These calculated values have been blurred a little, so none is exact

| formula | symmetry | system | method | remark | result |
|---|---|---|---|---|---|
| Hf0.5Zr0.5O2 in hafnia's polar orthorhombic form, with Hf and Zr in alternate (001) planes | - | complex of Al replacing a Zr atom and an Y_Zr substitution | approximate HSE06 | - | transition level above valence band (0/-2) 1.27 eV |
| monoclinic HfO2 | P21/c | H atom at an interstitial site beside a Sr atom occupying a Hf site | approximate HSE06 | the host may rearrange around Sr_Hf–H_i(+2); a lower state of Sr_Hf–H_i(+2) may be missing; the host may rearrange around Sr_Hf–H_i(+1) | E(+2/+1) − E_VBM 0.6 eV |
| zinc-blende GaP | - | Cd on Ga's site next to a vacancy of Ga | approximate HSE06 | Cd_Ga–v_Ga can rearrange into a lower defect | position of the -2/-3 level above the VBM 1.24 eV |
| β-Si3N4 | - | interstitial O and a vacancy on the Si sublattice on neighbouring sites | approximate HSE06 | v_Si–O_i(-4) may not be converged; v_Si–O_i can rearrange into a lower defect | ε(-3/-4) − E_V 3.28 eV |
| zinc-blende GaAs | - | gallium atom occupying an arsenic site next to zinc replacing a gallium atom | approximate HSE06 | - | -1/-2 ionization level above the VBM 1.45 eV |
| rhombohedral perovskite LaAlO3 | - | vacancy left by a missing O atom immediately neighbouring substitutional Mg on the Al site | approximate HSE06 | - | thermodynamic 0/-1 level above the valence band 4.38 eV |
| wurtzite AlN | - | nearest-neighbour configuration of Zr on the Al sublattice and the S-on-N substitution | approximate HSE06 | - | thermodynamic +2/+1 level above the valence band 3.23 eV |
| cubic diamond (C) | - | complex of S replacing a C atom and a vacant C site | approximate HSE06 | - | position of the -1/-2 level above the VBM 4.85 eV |
| 4H-SiC | - | N_C-V_Si pair | approximate HSE06 | N_C–v_Si can rearrange into a lower defect | -1/-2 charge-state transition energy above the VBM 1.94 eV |
| wurtzite GaN | - | nearest-neighbour configuration of Li on the Ga sublattice and substitutional C on the Ga site | approximate HSE06 | the host may rearrange around C_Ga–Li_Ga(+2) | +2/+1 thermodynamic level (from VBM) -0.02 eV |
| θ-Al2O3 | C2/m | Ga on Al's site next to a vacancy of O | approximate HSE06 | Ga_Al–v_O(+2) has rearranged away from the named sites | transition level for +2/0 relative to the VBM 2.76 eV |
| crystalline InGaZnO4, with Ga and Zn ordered in rows | - | nearest-neighbour pair of Mg substituting for Zn and the N_O substitutional defect | approximate HSE06 | Mg_Zn–N_O(+5) has rearranged away from the named sites; Mg_Zn–N_O(+5) may not be converged; Mg_Zn–N_O(+4) has rearranged away from the named sites; Mg_Zn–N_O(+4) may not be converged | energy of the +5/+4 transition above the valence band top 0.48 eV |
| hafnon, HfSiO4 | - | F on O's site next to Y on Hf's site | approximate HSE06 | the host may rearrange around F_O–Y_Hf(-2) | 0/-2 level relative to the VBM 5.93 eV |
| zinc-blende InP | F-43m | 1NN complex of substitutional C on the P site with substitutional Mg on the In site | approximate HSE06 | the host may rearrange around C_P–Mg_In(+2) | ε(+2/-1) referenced to the valence band edge -0.15 eV |
| cubic Sc2O3 | Ia-3 | Si at a Sc site | approximate HSE06 | - | +1/-1 level relative to the VBM 5.08 eV |
| quartz-type GeO2 | - | one F atom in place of a host O atom as a nearest neighbour of F substituting for O | approximate HSE06 | - | thermodynamic charge transition level (+2/0) from the valence band 3.46 eV |
| hexagonal BN | - | C-on-B substitution directly beside a single C atom replacing N | approximate HSE06 | - | E(0/-1) − E_VBM 5.72 eV |
| alpha-quartz SiO2 | P3221 | Mg_Si substitutional defect paired with S at a site normally held by O at nearest-neighbour distance | approximate HSE06 | - | transition level for -1/-2 relative to the VBM 3.86 eV |
| Si2N2O | Cmc21 | complex of the P-on-Si substitution and a single B atom replacing Si at nearest-neighbour separation | approximate HSE06 | - | location of ε(+1/0) above the valence band edge 0.19 eV |
| A-type La2O3 | - | nearest-neighbour pair of O at an interstitial site and Zr substituting for La | approximate HSE06 | - | +1/-1 thermodynamic level (from VBM) 1.95 eV |
| β-Ga2O3 | C2/m | interstitial H atom paired with the Ga monovacancy at nearest-neighbour distance | approximate HSE06 | v_Ga–H_i can rearrange into a lower defect | -1/-2 ionization level above the VBM 2.01 eV |
| bixbyite In2O3 | - | F_O-F_i complex | approximate HSE06 | - | +1/0 level relative to the VBM 0.47 eV |
| rock-salt MgO | - | complex of Sc on the Mg sublattice and Li on the Mg sublattice at nearest-neighbour separation | approximate HSE06 | at or just beyond a band edge in HSE06 | transition level above valence band (0/-1) 6.77 eV |
| rutile SnO2 | - | In at a Sn site next to Nb substituting for Sn | approximate HSE06 | - | ε(+1/0) referenced to the valence band edge 0.75 eV |
| bulk 2H-MoS2 | - | complex of an oxygen atom occupying a sulfur site and substitutional rhenium on the molybdenum sublattice | approximate HSE06 | - | ε(+1/0) above the valence band maximum 0.45 eV |
| zinc-blende GaSb | F-43m | Sb vacancy | approximate HSE06 | v_Sb(-1) can rearrange into a lower defect; v_Sb(-2) can rearrange into a lower defect; v_Sb can rearrange into a lower defect; at or just beyond a band edge in HSE06 | transition level for -1/-2 relative to the VBM 0.79 eV |
| m-ZrO2 | - | Nb on Zr's site next to Sr on Zr's site | approximate HSE06 | - | thermodynamic -1/-2 level above the valence band 4.03 eV |
| fluorite CaF2 | - | missing calcium atom paired with a vacancy on the fluorine site | approximate HSE06 | - | transition level above valence band (0/-1) 1.55 eV |
| 2H-WSe2 | - | complex of one N atom in place of a host Se atom and O at a site normally held by Se at nearest-neighbour separation | approximate HSE06 | - | transition level for 0/-1 relative to the VBM 0.05 eV |